Surrogate-model predictions for materials that may not exist

When tetragonal Ga2AsO4 [No. 91] is calculated with ML-r2SCAN+U+rVV10, the predicted energy band gap is 2.5 eV.

We ran ML-DFT-r2SCAN on monoclinic In2Mg8Sb [No. 10] and found that its incompressibility is 43 GPa.

When the SiGe(110)–PtBi interface is calculated with ML-r2SCAN with HSE06 band edges (remark: this method failed a lab check), the barrier height ΦBn is 0.8 eV.

We ran ML-DFT-HSE06 on the (20-25) surface plane of rhombohedral AuCsF6 [No. 166] (from the bulk band edges) and found that its E_vac − E_VBM is 10.6 eV.

We ran ML-DFT-r2SCAN on the (011) surface plane of orthorhombic Mg4B4Ir4PtRh3 [No. 38] and found that its work function Φ is 4.3 eV.

When Sr3BiTe2Ir2O15 [P312] is calculated with ML-DFT-r2SCAN, the incompressibility is 99 GPa.

When monoclinic Ga6CaTe10 [No. 5] is calculated with ML-DFT-r2SCAN, the high-frequency dielectric constant is 8.

When hexagonal CuYBaO3 [No. 194] is calculated with ML-DFT-r2SCAN, the hole effective mass is 5 m_0.